Machine-learning estimates.

Calculations on the Ir(111)/LaGaO3(120) (orthorhombic perovskite structure) interface with ML-r²SCAN+rVV10 (remark: this method failed a lab check) yield an interfacial cleavage energy of 1.48 J m⁻². Calculations on the Ta(110)/NbO(110) (niobium monoxide structure) interface with ML-r²SCAN+rVV10 (remark: this method failed a lab check) yield an interfacial cleavage energy of 3.87 J m⁻². With ML-r²SCAN+rVV10, we obtain for the CuPd(110)/MgO(001) (rock salt structure) interface (remark: this method failed a lab check) an interfacial cleavage energy of 1.00 J m⁻². Calculations on the Pt(001)/SrVO3(110) (cubic perovskite structure) interface with ML-r²SCAN+rVV10 (remark: this method failed a lab check) yield an interfacial cleavage energy of 1.41 J m⁻². Calculations on Ru(0001) on WB(110) (α-MoB structure) with ML-r²SCAN+rVV10 (remark: this method failed a lab check) yield an interfacial cleavage energy of 4.74 J m⁻². Calculations on the Cd(0001)/SrMoO4(001) (scheelite structure) interface with ML-r²SCAN+rVV10 (remark: this method failed a lab check) yield an interfacial cleavage energy of 0.39 J m⁻². Calculations on the Cd(0001)/SrF2(111) (fluorite structure) interface with ML-r²SCAN+rVV10 (remark: this method failed a lab check) yield an interfacial cleavage energy of 0.35 J m⁻². With ML-r²SCAN+rVV10, we obtain for the Li(110)/NiGe(111) (MnP structure) interface (remark: this method failed a lab check) an interfacial cleavage energy of 2.16 J m⁻². Calculations on TiN(001) on RuO2(100) (rutile structure) with ML-r²SCAN+rVV10 (remark: this method failed a lab check) yield an interfacial cleavage energy of 2.67 J m⁻². Calculations on the Hf(0001)/NbC(110) (rock salt structure) interface with ML-r²SCAN+rVV10 (remark: this method failed a lab check) yield an interfacial cleavage energy of 5.17 J m⁻². With ML-r²SCAN+rVV10, we obtain for the Pt(001)/Pt2Si(101) (ThH2 structure) interface (remark: this method failed a lab check) an interfacial cleavage energy of 3.31 J m⁻². Calculations on the Mg(0001)/Al2O3(01−12) (corundum structure) interface with ML-r²SCAN+rVV10 (remark: this method failed a lab check) yield an interfacial cleavage energy of 0.94 J m⁻².